Estimated by a model fitted to DFT

Formula	Space group	System	Functional	Migration barrier [eV]
tetragonal zirconium(IV) oxide	-	diffusion of the C(O)-V(O) complex, neutral charge state	estimated r2SCAN	1.51
zinc-blende cadmium(II) telluride	-	diffusion of the S(Te)-V(Te) complex, 2- charge state	estimated r2SCAN	1.82
zinc-blende ZnTe	-	Ge(i) migration, neutral charge state	estimated r2SCAN	0.59
CaF2	Fm-3m	Al migration by the interstitial mechanism, fluorite-type, charge -1	ML-predicted HSE06	0.92
cuprite red copper oxide	-	Fe(i) migration, 2+ charge state	ML-predicted r2SCAN	0.6
4H-carborundum	-	Lu(i) migration, 3+ charge state	ML-predicted r2SCAN	2.34
polar orthorhombic hafnium(IV) oxide	-	Cr(i) migration, 6+ charge state	ML-r2SCAN	2.52
zinc-blende indium monophosphide	-	I(i) migration, 1- charge state	ML-predicted r2SCAN	0.92
hexagonal lanthanum sesquioxide	-	Br(i) migration, 1+ charge state	surrogate r2SCAN	1.12
θ-aluminum(III) oxide	-	diffusion of the Ta(Al)-V(Al) complex, 3- charge state	estimated HSE06	2.78
zinc-blende ZnSe	-	diffusion of the S(Se)-V(Se) complex, neutral charge state	ML-r2SCAN	2.25
zinc-blende ZnS	-	N(i) migration, 3- charge state	estimated r2SCAN	1.65
zinc-blende boron monoarsenide	-	Mn(i) migration, 1+ charge state	ML-estimated r2SCAN	1.97
anatase titanium(IV) oxide	-	diffusion of the Fe(Ti)-V(Ti) complex, neutral charge state	ML-predicted r2SCAN	2.28
bulk 2H-tungsten(IV) selenide	-	Cu(i) migration, 1+ charge state	estimated r2SCAN	0.61
zinc-blende aluminium arsenide	-	O(i) migration, 2- charge state	ML-estimated HSE06	2.11
zinc-blende gallium(III) antimonide	-	diffusion of the Cd(Ga)-V(Ga) complex, neutral charge state	ML-r2SCAN	1.72